Estimated by a model fitted to DFT

## SnO2 (P4_2/mnm), interstitial Sb diffusion, rutile, q = +1
estimated HSE06 results
migration barrier: 0.67 eV

## La2O3 (P-3m1), diffusion of O-site Br via O vacancies, hexagonal, q = +3
estimated r2SCAN results
migration barrier: 1.65 eV

## ZrO2 (P21/c), Mo migration by the interstitial mechanism, monoclinic, charge +3
ML-predicted r2SCAN results
migration barrier: 2.42 eV

## HfO2 (P21/c), As migration by the interstitial mechanism, monoclinic, charge +5
ML-estimated HSE06 results
migration barrier: 2.95 eV

## BAs (F-43m), diffusion of B-site Nb via B vacancies, zinc-blende, q = -1
estimated r2SCAN results
migration barrier: 3.76 eV

## TiO2 (P4_2/mnm), diffusion of Ti-site Fe via Ti vacancies, rutile, q = -5
estimated r2SCAN results
migration barrier: 1.68 eV

## Ga2O3 (C2/m), interstitial He diffusion, β-phase, q = +2
surrogate HSE06 results
migration barrier: 0.82 eV

## CoSi2 (Fm-3m), diffusion of Si-site W via Si vacancies, fluorite-type
ML-r2SCAN results
migration barrier: 2.32 eV

## BeO (P6_3mc), diffusion of Be-site C via Be vacancies, wurtzite, q = 0
ML-estimated HSE06 results
migration barrier: 2.61 eV

## AlN (P6_3mc), interstitial As diffusion, wurtzite, q = +1
estimated HSE06 results
migration barrier: 1.15 eV

## Nb (Im-3m), Cd migration by the vacancy mechanism, bcc, on Nb's site, paired with a vacancy of Nb
ML-r2SCAN results
migration barrier: 1.04 eV

## GaP (F-43m), Cu migration by the interstitial mechanism, zinc-blende, charge +2
ML-estimated HSE06 results
migration barrier: 0.55 eV

## SiC (F-43m), interstitial Ti diffusion, 3C, q = +2
ML-predicted r2SCAN results
migration barrier: 2.63 eV

## C (Fd-3m), interstitial W diffusion, diamond-cubic, q = +1
ML-estimated HSE06 results
migration barrier: 3.24 eV

## ZnO (P6_3mc), interstitial H diffusion, wurtzite, q = -1
estimated r2SCAN results
migration barrier: 1.2 eV

## HfSiO4 (I4_1/amd), interstitial Re diffusion, zircon-type, q = 0
ML-estimated r2SCAN results
migration barrier: 1.16 eV

## YF3 (Pnma), interstitial Sr diffusion, orthorhombic, q = +2
ML-r2SCAN results
migration barrier: 1.59 eV

## WS2 (P6_3/mmc), interstitial P diffusion, bulk 2H, q = +1
ML-r2SCAN results
migration barrier: 1 eV

## Al5Y3O12 (Ia-3d), interstitial vanadium diffusion, garnet, q = +2
ML-estimated r2SCAN results
migration barrier: 1.21 eV

## ZrHfO4 (Pc), interstitial N diffusion, ordered ferroelectric, q = -1
ML-estimated HSE06 results
migration barrier: 1.2 eV

## Si (Fd-3m), interstitial Mg diffusion, diamond-cubic, q = 0
surrogate r2SCAN results
migration barrier: 1.23 eV

## CaF2 (Fm-3m), diffusion of F-site N via F vacancies, fluorite-type, q = -1
surrogate r2SCAN results
migration barrier: 1.41 eV

## ZnSe (F-43m), interstitial Ti diffusion, zinc-blende, q = +1
ML-predicted HSE06 results
migration barrier: 1.3 eV

## Ag (Fm-3m), diffusion of Ag-site vanadium via Ag vacancies, fcc
ML-r2SCAN results
migration barrier: 0.6 eV